Estimated by a model fitted to DFT

formula, space group, case, functional, remark, result
wurtzite AlN, P6₃mc, complex formed by interstitial nitrogen and a vanadium interstitial, estimated HSE06, shallow levels aren't counted, E(2+/3+) - E_VBM 0.29 eV
tungstenite (WS₂), P6₃/mmc, magnesium-titanium pair (Mg(W)–Ti(W)), estimated HSE06, shallow levels aren't counted, E(-/0) - E_VBM 0.06 eV
3C-SiC, -, aluminum-iron pair (Al(Si)–Feᵢ), surrogate HSE06, shallow levels aren't counted, E(+/2+) - E_VBM 0.26 eV
hexagonal La2O3, P-3m1, B on La's site next to interstitial H, ML-HSE06, shallow levels aren't counted, E(-/+) - E_VBM 3.36 eV
C, Fd-3m, Ag on C's site next to Pd on C's site, surrogate HSE06, shallow levels aren't counted, E(-/0) - E_VBM 2.08 eV
rutile SnO₂, P4₂/mnm, gallium-magnesium pair (Ga(Sn)–Mg(Sn)), estimated HSE06, shallow levels aren't counted, E(2-/-) - E_VBM 1.56 eV
rock salt MgO, -, manganese-titanium pair (Mn(Mg)–Ti(Mg)), estimated HSE06, shallow levels aren't counted, E(0/+) - E_VBM 4.9 eV
HfZrO₄, Pc, "beryllium-lanthanum pair (Be(Hf)–La(Hf)), atomically ordered alloy", ML-HSE06, shallow levels aren't counted, E(3-/-) - E_VBM 1.88 eV
zinc blende SiGe, F-43m, "aluminum-nitrogen pair (Al(Si)–Nᵢ), atomically ordered alloy", surrogate HSE06, shallow levels aren't counted, E(-/0) - E_VBM 0.64 eV
monoclinic ZrO₂, P2₁/c, rhenium-titanium pair (Re(Zr)–Ti(Zr)), surrogate HSE06, shallow levels aren't counted, E(0/+) - E_VBM 3.53 eV
h-BN, P6₃/mmc, fluorine-tungsten pair (F(N)–W(B)), surrogate HSE06, shallow levels aren't counted, E(2-/-) - E_VBM 5.49 eV
monoclinic HfO₂, P2₁/c, iron-titanium pair (Fe(Hf)–Ti(Hf)), ML-HSE06, shallow levels aren't counted, E(3-/2-) - E_VBM 4.26 eV
α-quartz SiO₂, -, niobium-carbon pair (Nb(Si)–Cᵢ), ML-predicted HSE06, shallow levels aren't counted, E(0/+) - E_VBM 3.92 eV